Machine-learning estimates, not calculations

P6/mmm LaGa2(10-11) with a Pmn21 TaIrTe4(001) overlayer by ML-r2SCAN+rVV10 → W_sep 0.78 J m-2
P-6m2 NbN(10-10) with a Cmce CoGe2(201) overlayer by ML-r2SCAN+rVV10 → W_sep 1.49 J m-2
Pm-3m BaNbO3(100) on P63/mmc Ru(10-10) by ML-r2SCAN+rVV10 → W_sep 3.12 J m-2
Pm-3m YZn(111) on P42/mnm FeGa3(111) by ML-r2SCAN+rVV10 (remark: this method failed a lab check: work of separation) → W_sep 2.73 J m-2
P4/mmm K2PtCl4(001) with an I4/mmm Ca4Bi2O(001) overlayer by ML-r2SCAN+rVV10 → W_sep 0.36 J m-2
Fm-3m Co2FeAl(100) with a P63/mmc Pt2Si3(0001) overlayer by ML-r2SCAN+rVV10 → W_sep 4.13 J m-2
Pnma TiSi(110) with a Cmcm ZrSi2(021) overlayer by ML-r2SCAN+rVV10 → W_sep 2.26 J m-2
Fm-3m LuN(100) with a Pm-3m YAg(100) overlayer by ML-r2SCAN+rVV10 (remark: this method failed a lab check: work of separation) → W_sep 1.6 J m-2
Pm-3m LuPd(110) with a Pnma NiSi(001) overlayer by ML-r2SCAN+rVV10 → W_sep 3.09 J m-2
I-4 ZnAl2Se4(001) with a P4/nmm BiOF(001) overlayer by ML-r2SCAN+rVV10 → W_sep 0.6 J m-2
P-6m2 WC(11-20) on I4/mmm Ba2ZnN2(001) by ML-r2SCAN+rVV10 (remark: this method failed a lab check: work of separation) → W_sep 1.81 J m-2
P-3m1 MgO2H2(0001) with a P63/mmc Na3P(0001) overlayer by ML-r2SCAN+rVV10 → W_sep 0.58 J m-2
Pnma NiGe(011) on P21/c HfO2(10-1) by ML-r2SCAN+rVV10 (remark: this method failed a lab check: work of separation) → W_sep 1.16 J m-2
Fd-3m LiGa(111) on P63/mcm Y5Ge3(0001) by ML-r2SCAN+rVV10 → W_sep 1.5 J m-2
P4/mmm TaRu(101) on P-62m Pd2Si(11-21) by ML-r2SCAN+rVV10 → W_sep 3.71 J m-2
Fd-3m LaMg2(111) on I41/amd CaCrO4(110) by ML-r2SCAN+rVV10 (remark: this method failed a lab check: work of separation) → W_sep 3.26 J m-2